Estimates, from a fitted model

# ML-estimated elastic stiffness c_11 [GPa]; ML-estimated total thermal conductivity [W/(cm K)]; ML-estimated formation energy [eV/atom]; ML-estimated rigidity [GPa]; ML-estimated bulk modulus [GPa]
TaC2: 675 0.51 -0.33 230 321
RbYSe2: 74 0.0242 -2.00 24 39.3
PIr: 373 0.177 -0.60 100 238
Ti0.69V0.31: 143 0.144 -0.01 31 113
ZrMn6Sn5.1Sb0.9: 131 0.053 -0.22 51 82
Mo2Co4ZrMg2O16: 211 0.0280 -2.10 50 115
Eu2H3Br: 84 0.0299 -1.17 24 33.3
VZn4KO7 (P63mc, hexagonal): 134 0.0189 -2.01 34 86